At the ML-r2SCAN level, cubic ZnBe$_{3}$Sc$_{6}$Co$_{2}$Si$_{4}$ (F$\bar{4}$3m, #216) shows a shear modulus of 79 GPa.